Machine-learning estimates, not calculations

Nb2O5(111) covered by Zn(0001) by ML-estimated r2SCAN+rVV10 (remark: this method failed a lab check: a work of adhesion's change between two substrates) => interfacial cleavage energy 0.47 J/m²
Mo3Si(100) [Pm-3n] on top of Mo(110) [Im-3m] by ML-estimated r2SCAN+rVV10 => work of separation (WoS) 4.73 J/m²
LiPd(10-11) [P-6m2] on top of Hf3Si2(100) [P4/mbm] by ML-estimated r2SCAN+rVV10 => work of separation (WoS) 3.03 J/m²
LiPb(01-12) [R-3m] on top of Ta3Al2C(110) [P4132] by ML-estimated r2SCAN+rVV10 => work of separation (WoS) 1.98 J/m²
TaO2(101) [P42/mnm] on top of AlGaN2(100) [Pmc21] [wurtzite (11-20)] by ML-estimated r2SCAN+rVV10 (remark: this method failed a lab check: work of separation) => work of separation (WoS) 3.15 J/m²
NbSe2(0001) [P63/mmc] on top of Ba2ZnN2(101) [I4/mmm] by ML-estimated r2SCAN+rVV10 (remark: this method failed a lab check: work of separation) => work of separation (WoS) 0.78 J/m²
YNi2(111) [Fd-3m] on top of NbAs2(10-1) [C2/m] by ML-estimated r2SCAN+rVV10 => work of separation (WoS) 2.86 J/m²
Zr2Si(101) [I4/mcm] on top of Ru4Si3(001) [Pnma] by ML-estimated r2SCAN+rVV10 => work of separation (WoS) 3.9 J/m²